# Learned estimates of DFT results for materials that may not exist

When neutral v_Cd in Au1 Cd2 K1 (Cmcm) (in the cadmium-rich limit) is calculated with ML-r2SCAN, the formation energy is 0.7 eV.

When neutral v_Rh in Pt1 Rh2 Y1 (Cmcm) (in the rhodium-rich limit) is calculated with ML-r2SCAN, the formation energy is 1.2 eV.

We ran ML-r2SCAN on neutral v_Mn in Li17 Mn1 N6 (Immm) (in the manganese-rich limit) and found that its formation energy is 2.3 eV.

When neutral Va_V in Ge1 Ni1 V1 (Pnma) (in the vanadium-rich limit) is calculated with ML-r2SCAN, the formation energy is 1.8 eV.

When a neutral Hf vacancy in Mo2Cr3Hf2 (C2/m) (Hf-rich) is calculated with ML-r2SCAN, the formation energy is 3.6 eV.

When a neutral O vacancy in P3MoO6 (R3) (O-rich) is calculated with ML-r2SCAN, the formation energy is 4.2 eV.

We ran ML-r2SCAN on neutral v_O in Na1 O6 Sr2 W1 (Fm-3m) (in the oxygen-rich limit) and found that its formation energy is -0.3 eV.

When neutral v_O in Mg3 Nb6 O11 (P-3m1) (in the oxygen-rich limit) is calculated with ML-HSE06, the formation energy is 5.3 eV.